Machine-learning estimates, not calculations

Task: estimate the surrogate r²SCAN+rVV10 result for Fm-3m LaH2(111) on P-6m2 WC(10-10).
Answer: work of separation 3.25 J/m2